| Compound | Theory | Remark | n-type Schottky barrier [eV] |
|---|---|---|---|
| hexagonal TaB2(0001)/tetragonal ZrSiO4(110) stack | ML-r2SCAN+rVV10 with HSE06 band edges | this method failed a lab check | 1.55 |